- NiIn2GeO6 [Pna21]: ML-HSE06 R (below E_g) 0.113
- monoclinic Ba₅Si₂N₆ [C2/c]: ML-r²SCAN + spin-orbit coupling linear spin-splitting coefficient of the conduction band 0.0000 eV Å
- triclinic BNiO₂(O₂) [P1̄]: ML-HSE06 optical anisotropy Δn 0.710
- orthorhombic CaZn₂Ti₂O₇ [Imm2]: ML-r2SCAN vibrational free energy F_vib at T = 298 K 39 meV atom⁻¹